These calculated values have been blurred a little, so none is exact

## silicon (Si), N_i-O_i complex
approximate hybrid DFT (HSE06) results
pairing energy (neutral defects, energy cost of separating the pair): 1.79 eV

## polar orthorhombic hafnia (Pca21), C_O-C_O complex
approximate hybrid DFT (HSE06) results
remark: the host may rearrange around C_O–C_O(+6); C_O–C_O(+6) may not be converged; a level of C_O–C_O may be missing
pairing energy ((C_O-C_O)^{••••••} from C_O^{•••} + C_O^{•••}, energy cost of separating the pair): 1.87 eV

## wurtzite GaN (P63mc), Be on Ga's site next to Fe on Ga's site
approximate hybrid DFT (HSE06) results
pairing energy ((Be_Ga-Fe_Ga)′′ from Be_Ga′ + Fe_Ga′, energy cost of separating the pair): -0.09 eV

## 4H-silicon carbide, Ga_Si-Sc_Si complex
approximate hybrid DFT (HSE06) results
pairing energy (EF at the VBM, energy cost of separating the pair): 0.52 eV